Surrogate-model predictions

Calculations on MnPt(110)/Pr₂O₂Te(103) with ML-estimated r2SCAN+rVV10 (remark: this method failed a lab check: work of separation) yield an ideal work of separation of 1.55 J/m^2.
With ML-estimated r2SCAN+rVV10, we obtain for CaS(100)/BaNb₂O₆(021) an ideal work of separation of 0.57 J/m^2.
With ML-estimated r2SCAN+rVV10, we obtain for Hf₃Si₂(100)/Co₂Si(100) an ideal work of separation of 6.02 J/m^2.
With ML-estimated r2SCAN+rVV10, we obtain for Au(001) deposited on Al₂O₃(01−12) (corundum structure) (remark: this method failed a lab check: a work of adhesion's change between two substrates) an ideal work of separation of 0.87 J/m^2.
With ML-estimated r2SCAN+rVV10, we obtain for La(111) on TiO2(110) (brookite structure) (remark: this method failed a lab check: a work of adhesion's change between two substrates) an ideal work of separation of 2.35 J/m^2.
With ML-estimated r2SCAN+rVV10, we obtain for CdSnAs₂(110)/InAs(110) an ideal work of separation of 1.34 J/m^2.
Calculations on Hf₃AlN(001)/AgGaTe₂(103) with ML-estimated r2SCAN+rVV10 (remark: this method failed a lab check: work of separation) yield an ideal work of separation of 2.11 J/m^2.
Calculations on SiC₂N₄(100)/MgTa₂O₆(100) with ML-estimated r2SCAN+rVV10 yield an ideal work of separation of 2.12 J/m^2.
With ML-estimated r2SCAN+rVV10, we obtain for Cu(100)/LuMg(111) an ideal work of separation of 2.82 J/m^2.
With ML-estimated r2SCAN+rVV10, we obtain for P63/mmc Hf(10-10) on R-3m AgInO2(01-12) (remark: this method failed a lab check: work of separation) an ideal work of separation of 3.4 J/m^2.
With ML-estimated r2SCAN+rVV10, we obtain for Cu₂ZnSiTe₄(001)/Ba₂BiSbO₆(01-12) an ideal work of separation of 0.85 J/m^2.
With ML-estimated r2SCAN+rVV10, we obtain for Y(0001) deposited on ZrSiO₄(100) (zircon type) (remark: this method failed a lab check: a work of adhesion's change between two substrates) an ideal work of separation of 1.91 J/m^2.
With ML-estimated r2SCAN+rVV10, we obtain for V₃Sb(100)/NiAl(111) an ideal work of separation of 3.89 J/m^2.
Calculations on ZrSi(001)/BaSb₂O₆(10-11) with ML-estimated r2SCAN+rVV10 (remark: this method failed a lab check: work of separation) yield an ideal work of separation of 2.46 J/m^2.
Calculations on P6/mmm HfB2(11-20) on Imma BaAg2(121) with ML-estimated r2SCAN+rVV10 yield an ideal work of separation of 2.15 J/m^2.
Calculations on Fm-3m Au(111) on Cmc21 MoP2(010) with ML-estimated r2SCAN+rVV10 yield an ideal work of separation of 1.58 J/m^2.